Surrogate-model predictions

surrogate r2SCAN+rVV10 predicts that fcc Au (100) on tetragonal AlInP2 (100) [zincblende (110)] (remark: this method failed a lab check: work of separation) has an ideal work of separation of 1.69 J/m2.
surrogate r2SCAN+rVV10 gives cubic TaC (100) on tetragonal WSi2 (110) an ideal work of separation of 2.7 J/m2.
surrogate r2SCAN+rVV10 predicts that cubic CdS (110) on defect chalcopyrite ZnAl2Te4 (100) has an ideal work of separation of 0.21 J/m2.
surrogate r2SCAN+rVV10 gives bcc Cs (111) on hexagonal C (0001) an ideal work of separation of 0.33 J/m2.
surrogate r2SCAN+rVV10 gives hexagonal TaB2 (0001) on rhombohedral Al2O3 (0001) (remark: this method failed a lab check: work of separation) an ideal work of separation of 1.44 J/m2.
surrogate r2SCAN+rVV10 predicts that cubic YZn (111) on cubic ZnGa2O4 (100) (remark: this method failed a lab check: work of separation) has an ideal work of separation of 3.32 J/m2.
surrogate r2SCAN+rVV10 gives I41md NbP(001) on Fd-3m Ge(110) (remark: this method failed a lab check: work of separation) an ideal work of separation of 3.42 J/m2.
surrogate r2SCAN+rVV10 gives orthorhombic PtGe (001) on cubic GaP (100) (remark: this method failed a lab check: work of separation) an ideal work of separation of 1.5 J/m2.
surrogate r2SCAN+rVV10 gives P4/mmm TaRu(110) on I4/mcm Ta2Ni(110) an ideal work of separation of 5.49 J/m2.
surrogate r2SCAN+rVV10 predicts that hexagonal Re (0001) on monoclinic SrGa4O7 (100) (remark: this method failed a lab check: work of separation) has an ideal work of separation of 2.6 J/m2.
surrogate r2SCAN+rVV10 predicts that cubic V3Ge (110) on tetragonal Ag2BaGeS4 (001) (remark: this method failed a lab check: work of separation) has an ideal work of separation of 2.93 J/m2.
surrogate r2SCAN+rVV10 gives Im-3m W(110) on Pm-3n V3Ge(111) an ideal work of separation of 4.93 J/m2.
surrogate r2SCAN+rVV10 gives Os (0001) bonded to LaAlO3 (10−10) (remark: this method failed a lab check: a work of adhesion's change between two substrates) an ideal work of separation of 1.22 J/m2.
surrogate r2SCAN+rVV10 predicts that CaCu5-type ThIr5 (11-21) on TaN (10-10) (P-62m) has an ideal work of separation of 4.64 J/m2.
surrogate r2SCAN+rVV10 gives cubic LiZn (100) on cubic Ca (100) an ideal work of separation of 1.2 J/m2.
surrogate r2SCAN+rVV10 gives rock-salt InTe (111) on cubic TaIr3 (100) an ideal work of separation of 2.53 J/m2.
surrogate r2SCAN+rVV10 gives Pm-3m RuAl(100) on I4/mcm Cr5B3(112) an ideal work of separation of 5.84 J/m2.
surrogate r2SCAN+rVV10 predicts that tetragonal Ta3B2 (110) on orthorhombic BaAg2 (112) has an ideal work of separation of 2.27 J/m2.
surrogate r2SCAN+rVV10 gives tetragonal NbAs (001) on B2 HoRh (110) an ideal work of separation of 3.45 J/m2.
surrogate r2SCAN+rVV10 gives Fd-3m Ca2Ta2O7(100) on Fdd2 Ag2O3(010) an ideal work of separation of 1.41 J/m2.
surrogate r2SCAN+rVV10 predicts that Pm-3m ErMg(100) on Fm-3m TiN(100) has an ideal work of separation of 2.11 J/m2.
surrogate r2SCAN+rVV10 gives α-Li3N (11-20) on tetragonal Bi2O2Se (101) an ideal work of separation of 1.81 J/m2.
surrogate r2SCAN+rVV10 predicts that delafossite PtCoO2 (11-20) on SiO2 (101) (I-42d) (remark: this method failed a lab check: work of separation) has an ideal work of separation of 2.1 J/m2.
surrogate r2SCAN+rVV10 gives tetragonal ZrO2 (100) on orthorhombic Rh2O3 (010) an ideal work of separation of 1.56 J/m2.
surrogate r2SCAN+rVV10 predicts that trigonal Sc2C (01-11) on orthorhombic CaBr2 (010) (remark: this method failed a lab check: work of separation) has an ideal work of separation of 0.53 J/m2.
surrogate r2SCAN+rVV10 predicts that monoclinic MoO2 (10-1) on hexagonal Pd2Si (0001) has an ideal work of separation of 1.54 J/m2.
surrogate r2SCAN+rVV10 predicts that Fm-3m PbTe(100) on Pbcn AlTaO4(010) has an ideal work of separation of 0.79 J/m2.
surrogate r2SCAN+rVV10 predicts that cubic GaP (100) on tetragonal Ba2PbO4 (001) has an ideal work of separation of 1.08 J/m2.
surrogate r2SCAN+rVV10 gives tetragonal Nb4O5 (100) on L12 NbIr3 (110) an ideal work of separation of 4.66 J/m2.
surrogate r2SCAN+rVV10 predicts that cubic SrTl (111) on tetragonal LaOCl (001) (remark: this method failed a lab check: work of separation) has an ideal work of separation of 0.42 J/m2.
surrogate r2SCAN+rVV10 predicts that bcc Li (110) on trigonal MgAl2C2 (10-11) (remark: this method failed a lab check: work of separation) has an ideal work of separation of 1.36 J/m2.
surrogate r2SCAN+rVV10 gives Fm-3m K2Te(110) on P-4m2 AlInAs2(100) [zincblende (110)] an ideal work of separation of 0.59 J/m2.